All results below come from a machine-learned surrogate that estimates what the named method would give; none is a calculation or measurement. Some random noise has been added.

Based on ML-predicted HSE06, the binding energy (positive if they attract) (between neutral defects) for a pair made of a substitutional Mn dopant and the vanadium interstitial in diamond-cubic Ge (Fd-3m) is estimated at about 3.1 eV.
Note that the ML-predicted HSE06 binding energy E_b (isolated defects minus complex) for neutral defects for the gold–indium complex (Au_{Si}–In_{Si}) in diamond cubic Si (Fd-3m, #227) is 0.8 eV.
Result for one chlorine atom in an interstitial position at the interface between Zr5Ge3 and Si(100) (remark: an idealized interface), ML-predicted r²SCAN level, best-site segregation energy (interface minus semiconductor interior): -4.4 eV.
For the La_Ga–Sn_Ga pair in beta-Ga2O3 (#12), ML-predicted HSE06 gives the binding energy (neutral pair from neutral constituents, isolated defects minus complex) as about 0.4 eV.
As for the complex formed when an interstitial hafnium atom joins a dopant-vacancy complex of composition Zn3V in diamond cubic Si (Fd-3m), the trap binding energy (last interstitial only, all species neutral, positive if trapped) with ML-predicted HSE06 comes out at about 2.2 eV.
In the case of H_C–Re_Si in 3C-SiC, the binding energy Eb (positive means attraction) for neutral defects from ML-predicted HSE06 is 1.6 eV.
The ML-predicted HSE06 result for the binding energy of the complex for neutral pair from neutral constituents (positive means attraction) of In on Ge's site next to N on Ge's site in zinc-blende SiGe (F-43m, an ordered alloy) is 1.8 eV.
The ML-predicted r²SCAN value of the relaxed work of adhesion for a film of TiN(001) on CoSi(110) with chlorine at 0.54 monolayer coverage at the interface (remark: not checked against measurements) is 1.03 J m-2.
The entry for Co on Ga's site next to interstitial Al in zinc-blende GaSb (F-43m) records the ML-predicted HSE06 binding energy Eb for neutral pair from neutral constituents (positive if bound) as 2.05 eV.
The neutral complex binding energy obtained with ML-predicted HSE06 for an extra ruthenium atom on the monolayer captured by the Te monovacancy in monolayer MoTe2 is about 2.0 eV.
In ML-predicted HSE06, the neutral binding energy (referenced to the two isolated neutral defects, positive if pairing is favoured) associated with substitutional aluminum on the W site as a nearest neighbour of the niobium-on-W substitution in monolayer WS2 is 0.5 eV.
For the work of separation (relaxed separated slabs minus the joined interface, per unit area, with the impurity on its preferred side) for Au(111) on Ni2Si(210) with 0.25 ML of fluorine between them (remark: this method has passed no lab check, and failed one on pairs that react), the ML-predicted r2SCAN+rVV10 value is 1.71 J m-2.
Within the ML-predicted HSE06 approximation, the pair binding energy (energy released on pairing) for neutral defects for the Mn–Hf complex (Mnᵢ–Hf(Ge)) in zinc-blende SiGe (F4̄3m, #216, an ordered alloy) takes the value 1.5 eV.
For the binding energy for neutral defects (positive means attraction) of interstitial B next to interstitial Na in Si (elemental silicon), ML-predicted HSE06 yields 1.7 eV.
Within ML-predicted r²SCAN, the segregation energy (dopant energy at the best interface site minus that inside the semiconductor) for interstitial nitrogen sitting between the PtGa2 (fluorite type) film and the Ge(111) surface (remark: an idealized interface) comes to -1.0 eV.
With exchange and correlation described by ML-predicted HSE06, the binding energy (positive if they attract) (between neutral defects) for interstitial Li next to interstitial Li in diamond-cubic Ge (Fd-3m) is 0.8 eV.
